Machine-learning estimates for known or invented materials (not simulated directly)

spinel Ti3N4 was studied in ML-DFT-r2SCAN, where its mh* equals 0.5 m₀. SrCa2Fe2Se6O18 in P-421m was studied in ML-r²SCAN+U, where its bulk modulus equals 55 GPa.